# Neural-network predictions for possibly hypothetical materials

Task: estimate the ML-DFT (r2SCAN) result for hexagonal SrAu4In6 intermetallic in P-6m2, hexagonal.
Answer: ρλ along the most favorable axis 14.2 ×10⁻¹⁶ Ω m²